Estimates for ideal, clean interfaces

compound; functional; remark; ideal work of separation (W_sep) [J m⁻²]
R-3m MoB2(10-11) on P-6m2 NbN(10-12); estimated r2SCAN+rVV10; -; 4.2
rhombohedral Bi3Se4(0001)/monoclinic BiO2(100) interface; estimated r2SCAN+rVV10; this method failed a lab check: work of separation; 0.2
orthorhombic YGe(001)/cubic K3OI(100) interface; estimated r2SCAN+rVV10; this method failed a lab check: work of separation; 1.7
P4/mmm FePt(100) on Fm-3m GeTe(111); estimated r2SCAN+rVV10; this method failed a lab check: work of separation; 2.4
hexagonal TiSe(10-10)/tetragonal MgF2(100) interface; estimated r2SCAN+rVV10; this method failed a lab check: work of separation; 0.2
cubic Al(111)/rhombohedral KLaO2(0001) interface; estimated r2SCAN+rVV10; this method failed a lab check: work of separation; 0.3
hexagonal Zr(10-10)/cubic ScRh3(100) interface; estimated r2SCAN+rVV10; -; 5.7
R-3m B13C2(01-12) on P63/mmc Co(0001); estimated r2SCAN+rVV10; -; 4.2
I-42d CuInTe2(110) on R-3m RbTbSe2(10-14); estimated r2SCAN+rVV10; -; 0.4
tetragonal BaNb4O6(100)/tetragonal Co2B(101) interface; estimated r2SCAN+rVV10; -; 3.7
tetragonal Bi2O2Te(103)/monoclinic Zn2V2O7(110) interface; estimated r2SCAN+rVV10; -; 0.8
Pm-3m Pd3Sn(100) on P4mm BaTiO3(100); estimated r2SCAN+rVV10; this method failed a lab check: work of separation; 1.9